1. Mg3Tb2Si4 [#92]: ML-DFT (r2SCAN) bare plasma frequency ω_pl 2.04 eV
2. In3Yb [#221]: ML-DFT (r2SCAN) bare plasma frequency ω_pl 5.50 eV
3. BaCuAg [P-6m2]: ML-DFT (r2SCAN) bare plasma frequency ω_pl 4.16 eV
4. Pb3La5 [#193]: ML-DFT (r2SCAN) bare plasma frequency ω_pl 1.46 eV